Estimates from a network trained on simulations for real and hypothetical materials

When Co4MgP4 (#86) is calculated with ML-r2SCAN, the ρλ product along the least favorable axis is 34.1 ×10⁻¹⁶ Ω m².

When BiSb5Sn4 (#139) is calculated with ML-r2SCAN+rVV10, the ρλ product along the least favorable axis is 10.9 ×10⁻¹⁶ Ω m².

We ran ML-r2SCAN on InNi2RuSc4 (#166) and found that its ρλ product along the least favorable axis is 18.1 ×10⁻¹⁶ Ω m².

When Cu2Ni7Sc3 (#166) is calculated with ML-r2SCAN, the ρλ product along the least favorable axis is 17.2 ×10⁻¹⁶ Ω m².

We ran ML-r2SCAN on TiCo5W6 (Immm) and found that its ρλ product along the least favorable axis is 16.5 ×10⁻¹⁶ Ω m².

We ran ML-r2SCAN on Ag6Al3Au10In3Rh2 (#44) and found that its ρλ product along the least favorable axis is 21.6 ×10⁻¹⁶ Ω m².

We ran ML-r2SCAN on TaNiRuPt (Pmmm) and found that its ρλ product along the least favorable axis is 22.1 ×10⁻¹⁶ Ω m².

When Al5Cu2Pt (#148) is calculated with ML-r2SCAN, the ρλ product along the least favorable axis is 19.0 ×10⁻¹⁶ Ω m².

When Cu2Ge3Y2 (#63) is calculated with ML-r2SCAN, the ρλ product along the least favorable axis is 63 ×10⁻¹⁶ Ω m².

We ran ML-r2SCAN on Os3Y4Zn (#123) and found that its ρλ product along the least favorable axis is 16.4 ×10⁻¹⁶ Ω m².

When Ca3Ir (#62) is calculated with ML-r2SCAN, the ρλ product along the least favorable axis is 37.7 ×10⁻¹⁶ Ω m².

We ran ML-r2SCAN on AuNiPt4 (#123) and found that its ρλ product along the least favorable axis is 12.7 ×10⁻¹⁶ Ω m².

We ran ML-r2SCAN+rVV10 on La6GeSe2S3 (P6222) and found that its ρλ product along the least favorable axis is 33.7 ×10⁻¹⁶ Ω m².

We ran ML-r2SCAN on HfORaTa (#1) and found that its ρλ product along the least favorable axis is 142 ×10⁻¹⁶ Ω m².

When Al2Ir2LaSc (#164) is calculated with ML-r2SCAN, the ρλ product along the least favorable axis is 19.6 ×10⁻¹⁶ Ω m².

We ran ML-r2SCAN on PbZr2F11 (Ibam) and found that its ρλ product along the least favorable axis is 296 ×10⁻¹⁶ Ω m².

We ran ML-r2SCAN on AsBaZr4 (#124) and found that its ρλ product along the least favorable axis is 46.7 ×10⁻¹⁶ Ω m².

We ran ML-r2SCAN on GaIn2PdY (#129) and found that its ρλ product along the least favorable axis is 23.2 ×10⁻¹⁶ Ω m².

When O12Os3PaTl2 (#166) is calculated with ML-r2SCAN, the ρλ product along the least favorable axis is 95 ×10⁻¹⁶ Ω m².

We ran ML-r2SCAN on Eu6Si3Zn (#11) and found that its ρλ product along the least favorable axis is 138 ×10⁻¹⁶ Ω m².

We ran ML-r2SCAN+U on O32SbTi15 (#115) and found that its ρλ product along the least favorable axis is 412 ×10⁻¹⁶ Ω m².

When Rh4Zn5 (I4/mmm) is calculated with ML-r2SCAN, the ρλ product along the least favorable axis is 13.3 ×10⁻¹⁶ Ω m².

We ran ML-r2SCAN on Ir2La3PtY3 (#189) and found that its ρλ product along the least favorable axis is 28.9 ×10⁻¹⁶ Ω m².

We ran ML-r2SCAN on CaGaN8Ru2SnTa6 (#63) and found that its ρλ product along the least favorable axis is 159 ×10⁻¹⁶ Ω m².

We ran ML-r2SCAN on Zr5MgSb3 (P63/mcm) and found that its ρλ product along the least favorable axis is 36.6 ×10⁻¹⁶ Ω m².

We ran ML-r2SCAN+rVV10 on AsBa8Si5 (#82) and found that its ρλ product along the least favorable axis is 85 ×10⁻¹⁶ Ω m².

We ran ML-r2SCAN on Co9Pt5Sn3 (#1) and found that its ρλ product along the least favorable axis is 21.6 ×10⁻¹⁶ Ω m².

When AgAuCu2Sc2Zn (#71) is calculated with ML-r2SCAN, the ρλ product along the least favorable axis is 18.4 ×10⁻¹⁶ Ω m².

When Ca4Ga3Pd4 (#15) is calculated with ML-r2SCAN, the ρλ product along the least favorable axis is 36.5 ×10⁻¹⁶ Ω m².

When Ge4Mg2Nb3Si8Ta (#123) is calculated with ML-r2SCAN, the ρλ product along the least favorable axis is 66 ×10⁻¹⁶ Ω m².

When YTi3 (Cmcm) is calculated with ML-r2SCAN, the ρλ product along the least favorable axis is 38.1 ×10⁻¹⁶ Ω m².

We ran ML-r2SCAN on GeLa2S (#160) and found that its ρλ product along the least favorable axis is 130 ×10⁻¹⁶ Ω m².